These calculated values have been blurred a little, so none is exact.

Note on a pair made of N-site P and a H interstitial (P_N–H_i) in hexagonal GaN: metastable (0/-1) thermodynamic transition level above the valence band edge with approximate r2SCAN meta-GGA is 1.30 eV.
If approximate r2SCAN meta-GGA is used for a pair made of In-site Hf and a vacancy on the In sublattice (Hf_In–V_In) in InGaZnO4 (P2/m, No. 10, chemically ordered alloy) (remark: the host may rearrange around Hf_In–v_In(+1); Hf_In–v_In can rearrange into a lower defect), the resulting metastable (+1/0) thermodynamic transition level above the valence band edge is about -0.2 eV.
Approximate HSE06 hybrid DFT puts the metastable (+1/0) thermodynamic transition level above the valence band edge for a pair made of Ti-site Nb and a vacancy on the O sublattice (Nb_Ti–V_O) in rutile TiO2 (remark: sensitive to the host's soft mode) at about 2.92 eV.
Modelling a pair made of Ga-site Ca and N-site P (Ca_Ga–P_N) in hexagonal GaN (remark: Ca_Ga–P_N can rearrange into a lower defect) with approximate HSE06 hybrid DFT, one finds that the metastable (+2/+1) thermodynamic transition level above the valence band edge is 0.30 eV.
Entry for a pair made of O-site N and a Li interstitial (N_O–Li_i) in quartz (SiO2) (P3221, No. 154) (remark: the host may rearrange around N_O–Li_i(-2); some electrons of N_O–Li_i(-2) may be the host's own): approximate r2SCAN meta-GGA metastable (-1/-2) thermodynamic transition level above the valence band edge = about 6.14 eV.
For the metastable (+1/0) thermodynamic transition level above the valence band edge of a pair made of N-site C and Ga-site In (C_N–In_Ga) in wurtzite GaN (P63mc, No. 186), approximate r2SCAN meta-GGA yields about -0.19 eV.
Approximate r2SCAN meta-GGA predicts the metastable (+1/0) thermodynamic transition level above the valence band edge for a pair made of Ga-site Zr and a native O interstitial (Zr_Ga–O_i) in β-Ga2O3 (C2/m, No. 12) to be about 1.5 eV.
What does approximate HSE06 hybrid DFT give for the metastable (+1/0) thermodynamic transition level above the valence band edge of Ta on Hf's site next to interstitial H in monoclinic HfO2 (P21/c)? 3.26 eV.
Our approximate r2SCAN meta-GGA estimate of the metastable (+5/+4) thermodynamic transition level above the valence band edge for O-site C (C_O) in rutile SnO2 (P42/mnm, No. 136) (remark: C_O(+4) may not be converged; the host may rearrange around C_O(+4)) is about 0.30 eV.
